* Pmc21 AlGaN2(110) [wurtzite (10-10)] on I41/amd BaCu2O2(112): ML-r2SCAN+rVV10 with HSE06 band edges valence band offset Ev(film) − Ev(substrate) -0.56 eV
* Zn3Cu6Si6W8 [Amm2], neutral missing Zn atom (v_Zn), under zinc-rich conditions: ML-r²SCAN ΔEf 0.51 eV
* Ca(OH)2(H2O) bilayer: ML-r2SCAN+rVV10 (remark: this method failed a lab check) interfacial work of separation 0.580 J/m2
* Re3Si (101) [P42/n]: ML-GGA-PBEsol vacuum work function 4.88 eV
* VAs2O7 [P1]: ML-r2SCAN+U and HSE06 high-frequency dielectric constant 3.65
* BeI·H2O [Pmma]: ML-r2SCAN+rVV10 estimated energy gap 3.84 eV
* interface of In0.625Ga0.375Sb0.0625P0.9375 with In0.3125Al0.6875As0.3125P0.6875 grown on GaAs(110): ML-HSE06 with spin–orbit coupling (remark: this method failed a lab check) valence band offset Ev(first layer) − Ev(second layer) 0.42 eV
* film of hexagonal MoP(0001) on tetragonal Ca3BN3(110): ML-r2SCAN+rVV10 with HSE06 band edges (remark: this method failed a lab check) barrier height ΦBn 0.06 eV